Calculated results with some random noise added

Within approximate HSE06, the 1NN complex of one O atom in an interstitial position with one F atom in place of a host O atom in HfO2 in Pca21 (remark: F_O–O_i(-1) has rearranged away from the named sites) is found to have a binding energy of the -1 complex of 1.03 eV.
The 1NN complex of the Cl-on-C substitution with P at a site normally held by C in 4H-SiC in P63mc was studied in approximate HSE06, where its pair binding energy at total charge +3 equals -0.91 eV.